These calculated values have been blurred a little, so none is exact

compound & space group & system & method & remark & result \\
\hline
theta-Al2O3 & C2/m & Si on Al's site next to interstitial H & approximate DFT-HSE06 & - & pair binding energy for neutral pair from neutral constituents (energy cost of separating the pair) 4.02 eV \\
monoclinic hafnium oxide & - & In–Cu defect pair ($\mathrm{In_{Hf}}$–$\mathrm{Cu_{i}}$) & approximate DFT-HSE06 & the host may rearrange around In_Hf–Cu_i(-2) & (0/-2) transition level above the valence band 5.15 eV \\